- strontium rhodium zinc nitride (Sr2RhZnN) in P4/mmm, #123, (101) slab: ML-RPBE OOH adsorption energy (RPBE) 1.90 eV
- rhombohedral CsICl2(01-12)/perovskite GdGaO3(001) heterojunction: ML-r2SCAN+rVV10 with HSE06 band edges (remark: 4f levels left out) ΔEv (CsICl2 relative to GdGaO3) 0.46 eV
- interface of In0.25Al0.0625Ga0.6875As with In0.9375Ga0.0625As0.5P0.5, pseudomorphic on In0.5Ga0.5P(001): ML-HSE06 with spin–orbit coupling (remark: this method failed a lab check) ΔEv (In0.25Al0.0625Ga0.6875As relative to In0.9375Ga0.0625As0.5P0.5) 0.03 eV
- crystalline Ta3Zn on amorphous HfO2 with 7 O/nm² between them: ML-DFT-r2SCAN (remark: a learned potential made the glass; this method failed a lab check) effective work function 3.90 eV
- MAX-phase Ti2AlN(0001)/hexagonal Si3N4(0001): ML-r2SCAN+rVV10 with HSE06 band edges (remark: this method failed a lab check) n-type barrier height 3.51 eV
- W4MnSi2 in Cmmm, (101) surface: ML-r2SCAN+rVV10 surface energy 2.93 J m-2
- VAu2/ZnTe(001) interface: ML-DFT-r2SCAN interfacial energy per unit area (γ_int) 0.75 J m-2
- Zn4VMg3Sr2Se2S8 in P21, #4: ML-r2SCAN+rVV10 mh* 11.8 mₑ
- amorphous B44Si31Al19La6 oxide: ML-r2SCAN+rVV10 (remark: a learned potential made the glass) dens. 2.48 g/cc
- zinc vanadium oxide (ZnV3O6) in Pc, #7: ML-DFT-HSE06 optical dielectric constant 6.36
- Ti-Mn-Rh compound TiMn3Rh4 in P4/mmm, #123, neutral V_Mn defect, Mn-rich: ML-DFT-r2SCAN energy of formation 2.45 eV
- 1L SnO/VSe2 interface: ML-r2SCAN+rVV10 with HSE06 band edges (remark: this method failed a lab check) n-type barrier height 2.77 eV
- Mn4O3Br in Amm2: ML-DFT-r2SCAN B0 77 GPa
- Th3TaW5CN13 in I-4m2, (116) surface: ML-DFT-r2SCAN work function Φ 3.90 eV
- Sc2CrS4 in Pca21, (010) surface, from the bulk band edges: ML-DFT-r2SCAN IP 5.21 eV
- Bi2Fe2In2Se2O15 in P4/mmm, #123: ML-r2SCANh enthalpy of formation -1.27 eV/atom